triclinic CrSi4P4 (P1) was studied in ML-r²SCAN, where its elastic stiffness constant C66 equals 86.4 GPa.

Within ML-r²SCAN, tetragonal SrLaAsIrRh2 (P4) is found to have an elastic stiffness constant C66 of 40.3 GPa.

tetragonal GdC3 (I4/mmm) was studied in ML-r²SCAN, where its elastic stiffness constant C66 equals 102.5 GPa.

monoclinic Pd2PtZn6 (C2/c) was studied in ML-r²SCAN, where its elastic stiffness constant C66 equals 54.8 GPa.

orthorhombic PbRu2Mn2O9 (Cmc21) was studied in ML-r²SCAN, where its elastic stiffness constant C66 equals 67.3 GPa.

tetragonal ZnInCo5Hg4Rh5 (P4/m) was studied in ML-r2SCAN+rVV10, where its elastic stiffness constant C66 equals 37.7 GPa.

Within ML-r²SCAN, triclinic Y14Mn3Sb7S32 (P-1) is found to have an elastic stiffness constant C66 of 29.5 GPa.

Within ML-r2SCAN+rVV10, tetragonal La2CaGeN (P4/mmm) is found to have an elastic stiffness constant C66 of 43.1 GPa.

tetragonal Te3Zn4Ga2 (P4mm) was studied in ML-r²SCAN, where its elastic stiffness constant C66 equals 22.9 GPa.

Within ML-r²SCAN, tetragonal Fe2ZnGe (P4/mmm) is found to have an elastic stiffness constant C66 of 80.0 GPa.

tetragonal SiPd8 (I4/mmm) was studied in ML-r²SCAN, where its elastic stiffness constant C66 equals 13.2 GPa.

Within ML-r²SCAN, GePt2P2 (I4/mmm) is found to have an elastic stiffness constant C66 of 51.8 GPa.

monoclinic Ti4Ir2Pd3 (C2/m) was studied in ML-r²SCAN, where its elastic stiffness constant C66 equals 86.4 GPa.

Nb15VCr2Se16S8 (Pm) was studied in ML-r²SCAN, where its elastic stiffness constant C66 equals 47.5 GPa.

Ba5Ge2As2P4 (P-1) was studied in ML-r2SCAN+rVV10, where its elastic stiffness constant C66 equals 21.1 GPa.

Within ML-r2SCAN+U, monoclinic ZrY2O6 (Cm) is found to have an elastic stiffness constant C66 of 70.4 GPa.

SrPd2 (Imma) was studied in ML-r²SCAN, where its elastic stiffness constant C66 equals 31.7 GPa.

Within ML-r2SCAN+rVV10, tetragonal ordered SrTe0.8S0.2 (I-4m2) is found to have an elastic stiffness constant C66 of 21.9 GPa.

monoclinic Ba5(AsO4)2(SO4)S (Pm) was studied in ML-r²SCAN, where its elastic stiffness constant C66 equals 25.8 GPa.

Within ML-r²SCAN, orthorhombic Zn5TaPd4F2 (Amm2) is found to have an elastic stiffness constant C66 of 40.7 GPa.

Within ML-r²SCAN, monoclinic Mn3Fe2Ir2 (C2/m) is found to have an elastic stiffness constant C66 of 119.6 GPa.

tetragonal PuPd2Si2 (I4/mmm) was studied in ML-r²SCAN, where its elastic stiffness constant C66 equals 43.5 GPa.

Within ML-r²SCAN, tetragonal V2NiSi (P4/mmm) is found to have an elastic stiffness constant C66 of 139.7 GPa.

Within ML-r²SCAN, CaNiPdAl5 (C2/m) is found to have an elastic stiffness constant C66 of 64.6 GPa.